Estimates, from a fitted model

# ML-estimated energy gap [eV]; ML-estimated high-frequency relative permittivity; ML-estimated Debye temperature [kelvins]; ML-estimated heat conductivity [W/(m K)]; ML-estimated bulk modulus B [GPa]
Cd0.05Zn0.95GeP2 | 2.02 10 423 21 79
Zr0.95Nb0.05Se2 | 0.94 11 215 4.8 37
Ca8H2OSb4 | 1.27 8 293 1.7 46
ZrAgBiO4 | 2.80 5.4 294 1.1 90
Cu0.9995Pd0.0005O | 1.43 7.1 331 8 110
Ag8Cs4GePd6S14 | 1.58 6.9 167 0.38 36
Al4NaSe8Sm | 2.77 5.4 225 0.9 32
Tb0.5Nd1.5O3 | 4.51 4.0 368 2.9 140
YTa0.2Nb0.8O4 | 4.53 4.5 480 2.7 170
CoSe3SrY | 1.19 6.8 239 1.4 52
Li3BH6 | 6.10 2.7 571 3.4 20
BaLi2O4Sn | 4.31 3.4 389 2.9 78
CdRbSbSe3 (space group P21/c) | 1.76 6.3 148 0.53 19
Ag2Al2SeTe3 | 2.21 6.7 189 0.73 47
CsHgSb0.92As0.08Se3 | 1.71 6.8 121 0.31 18
H8Y2Zn | 2.96 5.6 487 3.0 64
BFeHNb3O11 | 2.47 4.8 499 2.6 160
Se4SnSr2 | 1.85 5.5 196 0.9 32
Ag0.97Tl0.03Br | 2.62 4.7 147 0.61 37
O4Rb4Si | 4.52 2.6 225 0.8 37
Tl4PbTe0.9Se2.1 (space group I4/mcm) | 0.29 18 126 0.42 30
AgGaSeTe | 1.44 7.8 187 0.9 46
HgK2O12V4 | 2.53 3.7 293 1.4 43
GdInO8Sb2 | 3.49 4.0 419 5.3 160
Sb2Te1.6S0.4Se (space group R-3m) | 0.39 34 184 0.76 43
SiSe0.5S1.5 | 2.98 4.3 196 4.7 14
AlHgLa4S10Sb | 2.30 6.4 253 0.66 56
RbTlO2 (space group R-3m) | 2.38 4.5 254 2.3 90
InP0.9Sb0.1 | 1.12 10 286 14 66
Al1.87Ga0.13O3 (space group C2/m) | 7.69 3.0 908 12 220
Zn0.99Ga0.01As0.1Se0.9 | 2.23 6.4 277 5.3 62
CuGa0.6Sn0.4O2 | 2.14 4.8 402 3.6 140